junction between Ba0.5Sr0.5ZrO3 and lead titanate (substrate: BiInO3(001)) / an ML model of a dielectric-dependent hybrid with spin–orbit coupling (remark: this method failed a lab check) / valence band offset Ev(Ba0.5Sr0.5ZrO3) − Ev(PbTiO3) -1.43 eV
BiAl0.25Y0.75O3/SrHfO3 on KTa0.75Nb0.25O3(001) / an ML model of a dielectric-dependent hybrid with spin–orbit coupling (remark: this method failed a lab check) / valence band offset Ev(BiAl0.25Y0.75O3) − Ev(SrHfO3) 1.37 eV
Ba0.5Sr0.5HfO3/SrSn0.25Ti0.75O3 on Ba0.5Sr0.5HfO3(001) / an ML model of a dielectric-dependent hybrid with spin–orbit coupling (remark: this method failed a lab check) / valence band offset Ev(Ba0.5Sr0.5HfO3) − Ev(SrSn0.25Ti0.75O3) -0.64 eV
junction between KTa0.5Nb0.5O3 and strontium hafnate (substrate: Ba0.5Pb0.5TiO3(001)) / an ML model of a dielectric-dependent hybrid with spin–orbit coupling (remark: this method failed a lab check) / valence band offset Ev(KTa0.5Nb0.5O3) − Ev(SrHfO3) 0.29 eV
junction between β-In0.5Ga1.5O3 and β-Al0.25In0.5Ga1.25O3 (substrate: β-Al0.25Ga1.75O3(010)) / an ML model of a dielectric-dependent hybrid with spin–orbit coupling (remark: this method failed a lab check) / valence band offset Ev(β-In0.5Ga1.5O3) − Ev(β-Al0.25In0.5Ga1.25O3) -0.10 eV
SrTiO3/BiInO3 on SrTiO3(001) / an ML model of a dielectric-dependent hybrid with spin–orbit coupling (remark: this method failed a lab check) / valence band offset Ev(SrTiO3) − Ev(BiInO3) -0.62 eV
β-Al0.5In0.25Ga1.25O3/β-AlIn0.25Ga0.75O3 on β-In0.25Ga1.75O3(010) / an ML model of a dielectric-dependent hybrid with spin–orbit coupling (remark: this method failed a lab check) / valence band offset Ev(β-Al0.5In0.25Ga1.25O3) − Ev(β-AlIn0.25Ga0.75O3) 0.17 eV
junction between β-AlIn0.25Ga0.75O3 and β-AlIn0.5Ga0.5O3 (substrate: β-Ga2O3(001)) / an ML model of a dielectric-dependent hybrid with spin–orbit coupling (remark: this method failed a lab check) / valence band offset Ev(β-AlIn0.25Ga0.75O3) − Ev(β-AlIn0.5Ga0.5O3) -0.19 eV
junction between KTa0.5Sb0.5O3 and lanthanum gallate (substrate: LaAlO3(001)) / an ML model of a dielectric-dependent hybrid with spin–orbit coupling (remark: this method failed a lab check) / valence band offset Ev(KTa0.5Sb0.5O3) − Ev(LaGaO3) -0.56 eV
junction between β-Al1.5Ga0.5O3 and β-Ga2O3 (substrate: β-Al1.25Ga0.75O3(001)) / an ML model of a dielectric-dependent hybrid with spin–orbit coupling (remark: this method failed a lab check) / valence band offset Ev(β-Al1.5Ga0.5O3) − Ev(β-Ga2O3) -0.29 eV
BaTiO3/K0.5Ag0.5TaO3 on Sr0.5Pb0.5SnO3(001) / an ML model of a dielectric-dependent hybrid with spin–orbit coupling (remark: this method failed a lab check) / valence band offset Ev(BaTiO3) − Ev(K0.5Ag0.5TaO3) 0.13 eV
NaSbO3/PbZrO3 on LaInO3(001) / an ML model of a dielectric-dependent hybrid with spin–orbit coupling (remark: this method failed a lab check) / valence band offset Ev(NaSbO3) − Ev(PbZrO3) -1.14 eV